Surrogate-model predictions for known or invented materials (not simulated directly)

compound	space group	method	bulk modulus B [GPa]
Rb2La2Fe5Cu9Si8Pd6	P3m1, no. 156	ML-r2SCAN meta-GGA	67
Cu2Au5Ta	I4/mmm, no. 139	ML-r2SCAN meta-GGA	168
CuRh2Ge	Fm-3m, no. 225	ML-r2SCAN meta-GGA	224
Ca4Si6Sn2Ir3	C2/m, no. 12	ML-r2SCAN meta-GGA	93